Estimates, from a fitted model

One useful number: Gd<sub>3</sub>ScO<sub>6</sub> has an ML-estimated atomic volume Ω of 14.22 Å³ per atom.

One useful number: Sr<sub>0.9</sub>Ca<sub>0.1</sub>TiO<sub>3</sub> has an ML-estimated atomic volume Ω of 12.07 Å³ per atom.

One useful number: ErCuCr2O8 has an ML-estimated atomic volume Ω of 12.97 Å³ per atom.

One useful number: CuRe has an ML-estimated atomic volume Ω of 12.53 Å³ per atom.

One useful number: Sc<sub>3</sub>Zn<sub>2</sub>Sn<sub>4</sub> has an ML-estimated atomic volume Ω of 21.3 Å³ per atom.